ML-r2SCAN+rVV10 predicts that SrMgBi2 in No. 129 has a resistivity times mean free path of 32 ×10⁻¹⁶ Ω m².
ML-r2SCAN+rVV10 predicts that the rhodium(001)/diplatinum silicide (112) (ThH2 structure) interface (remark: this method failed a lab check) has a contact angle of 70 degrees.